Surrogate-model predictions

formula & symmetry & case & method & result \\
\hline
fluorite CeO2 & - & F-on-O substitution next to one Cl atom in an interstitial position & ML-estimated HSE06 & complex binding energy for total charge +2 0.13 eV \\
wurtzite GaN & P63mc & nearest-neighbour pair of substitutional Re on the Ga site and P occupying one N site & ML-HSE06 & binding energy (attraction positive) for P_N(0) + Re_Ga(+2) → P_N–Re_Ga(+2) 0.41 eV \\
monoclinic HfO2 & - & nearest-neighbour pair of a single B atom replacing Hf and the Sr-on-Hf substitution & ML-HSE06 & pair binding energy for a Fermi level at the conduction band's bottom -0.11 eV \\
fluorite CaF2 & - & Al_Ca substitution paired with substitutional carbon on the fluorine sublattice & ML-HSE06 & energy lowering upon pairing, Al_Ca(0) + C_F(-2) → Al_Ca–C_F(-2) 1.94 eV \\
bixbyite In2O3 & Ia-3 & Ti_In-Ti_In complex & surrogate HSE06 & binding energy when E_F lies at the host's own trapped hole's level -0.25 eV \\
zinc-blende GaSb & F-43m & Hf on Ga's site next to O on Sb's site & ML-estimated HSE06 & binding energy for Hf_Ga(+1) + O_Sb(-1) → Hf_Ga–O_Sb(0) 1.06 eV \\
α-Al2O3 & - & complex of an Y atom occupying an Al site and a H_i interstitial & ML-predicted HSE06 & complex binding energy with E_F at mid-gap 0.31 eV \\
4H-SiC & P63mc & Ru at a site normally held by C and O at an interstitial site side by side & ML-HSE06 & energy gain upon Ru_C(0) + O_i(0) → Ru_C–O_i(0) 2.2 eV \\
zinc-blende ZnSe & - & Al replacing a Zn atom next to a Fe interstitial & surrogate HSE06 & binding energy (positive if they attract) (Al_Zn(+1) + Fe_i(+1) → Al_Zn–Fe_i(+2)) -0.36 eV \\
zinc-blende InP & F-43m & extra Co atom between lattice sites adjacent to the Si_In substitutional defect & ML-HSE06 & energy lowering upon pairing, Si_In(+1) + Co_i(+1) → Si_In–Co_i(+2) -0.29 eV \\
β-Ga2O3 & - & Sc in place of one Ga atom next to an O interstitial & ML-estimated HSE06 & binding energy (positive if they attract) (between neutral defects) 0.37 eV \\
rhombohedral LaAlO3 & R-3c & Ta substituting for Al directly beside one Co atom in an interstitial position & estimated HSE06 & binding energy of the complex formed via Ta_Al(0) + Co_i(-1) → Ta_Al–Co_i(-1) 0.83 eV \\
wurtzite ZnO & - & S on O's site next to Ti on Zn's site & estimated HSE06 & pair binding energy (S_O(0) + Ti_Zn(+2) → S_O–Ti_Zn(+2)) -0.16 eV \\
monoclinic ZrO2 & P21/c & single Ba atom replacing Zr and an extra F atom between lattice sites side by side & surrogate HSE06 & binding energy associated with Ba_Zr(-2) + F_i(-1) → Ba_Zr–F_i(-3) 0.47 eV \\
Hf0.5Zr0.5O2 in hafnia's polar orthorhombic form, with Hf and Zr in alternate (001) planes & - & Be substituting for Zr paired with Ti replacing a Hf atom & surrogate HSE06 & binding energy (positive if they attract) (Fermi level at the host's own trapped hole's level) 0.26 eV \\
α-quartz SiO2 & - & vacancy of Si next to interstitial K & estimated HSE06 & stabilization energy of the pair in v_Si(-4) + K_i(+1) → v_Si–K_i(-3) 5.21 eV \\
zinc-blende CdTe & - & N substituting for Te as a nearest neighbour of one Na atom in place of a host Cd atom & ML-HSE06 & pair binding energy for a Fermi level at the valence band's top 0.13 eV \\
rock-salt MgO & - & Ca_Mg-Sn_Mg pair & estimated HSE06 & binding energy of the neutral pair 0.11 eV \\
germanium & - & beryllium interstitial beside a sulfur atom occupying a germanium site & surrogate HSE06 & binding energy of the pair in charge state 0 1.43 eV \\
silicon & - & C_i-K_i pair & ML-HSE06 & neutral-state association energy 1.23 eV \\
h-BN & P63/mmc & Mg_B-V_N pair & estimated HSE06 & binding energy for Mg_B(-1) + v_N(+1) → Mg_B–v_N(0) 4.5 eV \\
cubic diamond (C) & - & one Bi atom in place of a host C atom directly beside the S_C substitutional defect & estimated HSE06 & binding energy (positive if they attract) (Bi_C(-1) + S_C(0) → Bi_C–S_C(-1)) 2.45 eV \\
bixbyite Y2O3 & - & substitutional O on the Y site and one P atom in place of a host Y atom on neighbouring sites & ML-HSE06 & stabilization energy of the pair in O_Y(0) + P_Y(+2) → O_Y–P_Y(+2) 1.16 eV \\
anatase TiO2 & - & Cl on O's site next to Zn on Ti's site & surrogate HSE06 & pair binding energy for a Fermi level at the conduction band's bottom 0.85 eV \\